Neural-network predictions (not calculations).

- Pd3Mn2(0 0 1) surface (space group I4/mmm, tetragonal): ML-r²SCAN work function Φ 4.50 eV
- CdIr2Ac2 (space group Immm, orthorhombic): ML-r²SCAN rigidity modulus 24.8 GPa
- Rh(Co) alloy at 400 K: ML-r²SCAN segregation free energy at grain boundaries (ΔF_seg) -0.18 eV
- KRbS3 (space group Cmc21, orthorhombic): ML-HSE06 with spin-orbit coupling predicted energy band gap 2.49 eV
- Bi5InMnBa2 (space group Cmc21, orthorhombic): ML-r²SCAN+rVV10 compression modulus 33.7 GPa
- amorphous Sb40S37Te23: ML-r²SCAN+rVV10 (remark: a learned potential made the glass) E_form -0.13 eV per atom
- In2Pd8P(1 0 0) surface (space group Pcca, orthorhombic): ML-r²SCAN work function Φ 4.58 eV
- TcW (space group Cmmm, orthorhombic), Tc–W antisite pair, charge: 0: ML-r²SCAN formation energy of a close antisite pair -0.16 eV
- amorphous Si0.9Al0.1O1.19N0.51/single-layer MoS2 insulator-semiconductor interface: ML-r²SCAN with hybrid band edges (remark: a learned potential made the glass; this method failed a lab check) conduction band offset of Si0.9Al0.1O1.19N0.51 with respect to MoS2 2.66 eV
- V2Mo6Cr (space group I-4m2), (100) surface: ML-RPBE E_ads of CO (RPBE) -1.98 eV
- VCs3S4 (space group Pnma, orthorhombic): ML-r²SCAN+rVV10 electron effective mass m* 3.9 m₀
- amorphous C81H19 at 1.997 g/cm³: ML-r²SCAN+rVV10 (remark: a learned potential made the glass) Young's modulus E 193 GPa
- WSn2SrSe5 (space group Pc, monoclinic): ML-HSE06+D3 predicted energy band gap 0.80 eV
- BaTe3(100) (P-421m)/Cd2GeAs4(100) (Pnma) heterojunction: ML-r²SCAN+rVV10 with HSE06 band edges valence band offset of BaTe3 with respect to Cd2GeAs4 -0.62 eV
- SnMgCu2Te4 (space group I-42m, tetragonal), Cu-on-Mg antisite defect: ML-HSE06 (remark: further charges may be stable) E(0/-) - E_VBM 0.04 eV
- InPd2F7(10-10) surface (space group P31c, trigonal), from the bulk band edges: ML-r²SCAN valence band maximum below the vacuum level 7.51 eV
- CuAlZrLiB9 (space group Cmcm, orthorhombic): ML-r²SCAN compression modulus 191 GPa
- interface of NaSbO3 with KTa0.75Nb0.25O3, strained to KTaO3 (001): an ML model of a dielectric-dependent hybrid + spin-orbit coupling (remark: this method failed a lab check) conduction band offset of KTa0.75Nb0.25O3 with respect to NaSbO3 1.09 eV
- Rb2ZnBr4 (space group Pna21), (010) surface, from the bulk band edges: ML-r²SCAN+rVV10 valence band maximum below the vacuum level 6.48 eV
- PtIr2Rh (space group P4mm, tetragonal): ML-r²SCAN formation energy 0.00 eV per atom
- Zn2Mg7Ba3 (space group R-3m, rhombohedral): ML-r²SCAN unscreened plasma frequency 3.07 eV
- interface of InGaAs (37.5% In) with GaAsSb (31.25% Sb), strained to InAs (001): ML-HSE06 + spin-orbit coupling (remark: this method failed a lab check) conduction band offset of GaAs0.6875Sb0.3125 with respect to In0.375Ga0.625As 0.24 eV
- GdGaO3 (gadolinium orthogallate) (space group C2/c, monoclinic): ML-HSE06 formation energy -2.79 eV per atom
- Ti2Sc2O7 (space group Fd-3m, cubic), Sc diffusion via vacancies, ion charge: 3, path: the easiest: ML-HSE06 on a learned potential's paths E_mig 1.68 eV
- Nb2N (space group P-31m): ML-r²SCAN intraband plasma energy at the r2SCAN level 3.90 eV
- LaRuGeH (space group P4/nmm): ML-r²SCAN, quasi-harmonic to first order mean linear thermal expansion coefficient at 300 K from r2SCAN 9.3 ppm/°C
- BaSn2(P2O7)2 (space group C2/c): ML-r²SCAN+U (remark: without LO-TO splitting) highest-frequency Γ mode without LO–TO splitting 1264 cm^-1
- YAcK2F8 (space group Pna21, orthorhombic): ML-r²SCAN rigidity modulus 23.4 GPa
- Nb2GaC(10-10) (P63/mmc)/LaScO3(100) (Pnma) Schottky contact: ML-r²SCAN+rVV10 with HSE06 band edges (remark: this method failed a lab check) electron injection barrier 1.94 eV
- Cu3TaS4(100) (P-43m)/Mg2Si(110) (Fm-3m) heterojunction: ML-r²SCAN+rVV10 with HSE06 band edges valence band offset of Cu3TaS4 with respect to Mg2Si -1.77 eV
- Zr3Ca5Ge7TeO28 (space group P2/m, monoclinic): ML-HSE06 predicted energy band gap 4.41 eV
- amorphous As22Sb14Se64: ML-r²SCAN with HSE06's shift (remark: a learned potential made the glass; this method failed a lab check) predicted Tauc optical gap 1.45 eV